Mg₃Sc₂Te₆ in Cm, #8, neutral Va_Sc, Sc-rich chemical potentials by ML-r2SCAN => formation enthalpy 5.15 eV
largely disordered Pb3Al on amorphous ZrO2 with 4.5 O/nm² between them by ML-r2SCAN (remark: a learned potential made the glass) => rigid work of separation 3.33 J m-2
Al₃₈VN₃₉ in Cm, #8, N_V by ML-HSE06 (remark: further charges may be stable) => acceptor ionization energy (0/−) 2.31 eV
amorphous Sn₀.₈₁Ga₀.₁₉O₁.₉₀₅ by ML-r²SCAN+rVV10 (remark: a learned potential made the glass) => formation energy per atom (E_form) -1.77 eV/atom